# Properties predicted by machine learning for possibly hypothetical materials (not simulated directly)

We ran ML-r²SCAN+rVV10 and r²SCAN on monoclinic Hf2Ba6BAsS14 (space group C2, #5) and found that its average energy of the polar longitudinal-optic modes is 24 meV.
We ran ML-r2SCAN on Sb2Gd2O7 (space group Cm) and found that its average energy of the polar longitudinal-optic modes is 54 meV.